These calculated values have been blurred a little, so none is exact

According to approximate DFT-r2SCAN, vacancy-assisted diffusion of substitutional Mg on Hf sites in monoclinic hafnium oxide (-6 charge state) (remark: The guest and the vacancy have formal charges of one sign, so they may repel, and be kept together only by the definition) has a ΔEm ([0 0 1] direction) of 1.33 eV.

According to approximate DFT-HSE06, an interstitial H atom paired with an interstitial H atom in β-silicon nitride (P6_3/m) has a charge-state transition level (0/−2) referenced to the VBM of 5.44 eV.

At the approximate DFT-HSE06 level, a Sc dopant on a Hf site paired with a La dopant on a Hf site in HZO (Pc) (ordered alloy) (remark: the host may rearrange around La_Hf–Sc_Hf(0)) shows an association energy ((La_Hf–Sc_Hf)⁰ from La_Hf⁰ + Sc_Hf⁰, energy released on pairing) of 1.06 eV.

According to approximate DFT-HSE06, an O monovacancy paired with a C dopant on an O site in monoclinic zirconia (P2_1/c) has a charge-state transition level (0/−1) referenced to the VBM of 3.98 eV.

At the approximate DFT-HSE06 level, a N monovacancy paired with a Zn dopant on a Ga site in wurtzite gallium nitride shows an association energy (EF = Ev + Eg/2, energy released on pairing) of 1.38 eV.

At the approximate DFT-HSE06 level, Be on Al's site next to a vacancy of Al in wurtzite AlN (P63mc) (remark: Be_Al–v_Al(+2) can rearrange into a lower defect; the host may rearrange around Be_Al–v_Al(+2); Be_Al–v_Al(+1) can rearrange into a lower defect; the host may rearrange around Be_Al–v_Al(+1); Be_Al–v_Al can rearrange into a lower defect) shows a charge-state transition level (+2/+1) referenced to the VBM of 0.86 eV.

According to approximate DFT-HSE06, a Ti dopant on a Ga site paired with a N dopant on an O site in beta-gallium oxide has an association energy (n-type limit, EF = Ec, energy released on pairing) of -0.01 eV.

At the approximate DFT-HSE06 level, a Mg dopant on a Si site paired with a Ga dopant on a Si site in α-quartz silica shows an association energy ((Ga_Si–Mg_Si)⁻² from Ga_Si⁻¹ + Mg_Si⁻¹, energy released on pairing) of -0.27 eV.

According to approximate DFT-HSE06, a Ga dopant on an Al site paired with a C dopant on an Al site in α-alumina (R-3c) (remark: C_Al–Ga_Al(-1) has rearranged away from the named sites) has a charge-state transition level (+1/−1) referenced to the VBM of 4.36 eV.

According to approximate DFT-HSE06, a Si dopant on a B site paired with an Al dopant on a B site in h-boron nitride (P6_3/mmc) has an association energy ((Al_B–Si_B)⁺¹ from Al_B⁰ + Si_B⁺¹, energy released on pairing) of 0.46 eV.

At the approximate DFT-HSE06 level, a Zn dopant on an In site paired with a Hf dopant on an In site in bixbyite indium oxide shows an association energy (neutral defects, energy released on pairing) of 2.64 eV.

At the approximate DFT-HSE06 level, an interstitial H atom paired with an interstitial H atom in zinc-blende gallium arsenide shows an association energy (neutral defects, energy released on pairing) of 3.5 eV.

At the approximate DFT-HSE06 level, a vanadium dopant on a Si site paired with a Cl dopant on a C site in 4H-silicon carbide (P6_3mc) shows a charge-state transition level (0/−1) referenced to the VBM of 2.46 eV.

At the approximate DFT-r2SCAN level, diffusion of interstitial Au in bulk 2H-molybdenum disulfide (+1 charge state) (remark: r2SCAN's barrier changed by -0.11 eV from the smaller supercell to the larger, so it may not be converged in the cell's size) shows a migration barrier in the (0 0 1) plane of 0.23 eV.